Crystal; Space group; System; Theory; Result
Cs5Ga9; P-62m; -; ML-r2SCAN; predicted Eg (with SOC) 0.36 eV
Nb2(VO4)3; C2/c, no. 15; -; ML-r2SCAN; imaginary part of the dielectric constant due to interband transitions at 5 eV 6.30
Pb5Sn2Te8; P-3m1, no. 164; neutral vacancy on the Te sublattice (V(Te)); ML-r2SCAN+rVV10; vacancy-induced change in total magnetic moment 0.002 Bohr magnetons
CaRh2As2; P4/nmm, no. 129; -; ML-r2SCAN; imaginary part of the dielectric constant due to interband transitions at 2 eV 12.0
BaCaHf2In2; P-3m1, no. 164; -; ML-r2SCAN; longitudinal sound velocity vL 3.45 km/s
Zr8Co2Sn; C2/m, no. 12; -; ML-r2SCAN; intensity reflection coefficient at 650 nm 56.4 %
Y16ZrIn; R3m, no. 160; -; ML-r2SCAN; figure of merit ρλ along the optimal transport axis 41.0 ×10⁻¹⁶ Ω m²
Pt4ScCu5; P4/mmm, no. 123; -; ML-r2SCAN; stiffness matrix element C11 240 GPa
LaGaSi6S18; Ibca; -; ML-r2SCAN+rVV10; predicted band-gap deformation potential dE_g/d ln V 0.46 eV
TmBi2O4Br; P4/mmm, no. 123; -; ML-r2SCAN + SOC; valence-band spin-splitting coefficient α 0.0000 eV Å
Zn14AlSb; Amm2; -; ML-r2SCAN; formation energy per atom including spin-orbit coupling 0.06 eV atom⁻¹
La7VCl12; P1, no. 1; -; ML-r2SCAN+rVV10; stiffness matrix element C13 19 GPa
Ti6Ni17Ge4In3; I4mm; -; ML-PBEsol; Young's modulus 184 GPa
La7HfCu2Ag2Rh5; Cm, no. 8; -; ML-r2SCAN; square root of the mean-square Fermi velocity 3.02 ×10⁵ m/s
R-3m NaHoS2(0001) on Amm2 BaTiO3(100); -; -; ML-r2SCAN+rVV10; shortest distance across the interface 2.30 Å
Zr3NbC2; R-3m, no. 166; -; ML-LDA; Young's modulus 142 GPa